Fm-3m Au(110) on Pnma YScO3(001) was studied in ML-r²SCAN+rVV10 with HSE06 band edges (remark: this method failed a lab check), where its Schottky barrier height for electrons equals 4.22 eV.
Within ML-r²SCAN+rVV10, KNaIr4Zn2P4 (Pmma) is found to have a shear modulus G of 43.4 GPa.
Within ML-DFT (r2SCAN), Ru2MgY2 (#15) is found to have a plasma frequency of 2.17 eV.
In0.9375Al0.0625As0.875Sb0.125/GaSb on a (001) InAs0.6875Sb0.3125 substrate was studied in ML-HSE06 + SOC (remark: this method failed a lab check), where its ΔE_v (In0.9375Al0.0625As0.875Sb0.125 relative to GaSb) equals -0.45 eV.
A (001) slab of CuLaCl4 (#125) was studied in ML-r²SCAN+D4, where its VBM depth below vacuum equals 6.23 eV.
CrYK2Cl6 (#87) was studied in ML-hybrid DFT (HSE06), where its estimated band-gap energy equals 1.99 eV.
Within ML-DFT (r2SCAN), an Y2C/Si(110) Schottky contact is found to have an interfacial energy of -0.30 J m⁻².
Within ML-r²SCAN+rVV10, amorphous B47Al33Si12P8 oxide (remark: a learned potential made the glass) is found to have a mass density of 2.24 g cm⁻³.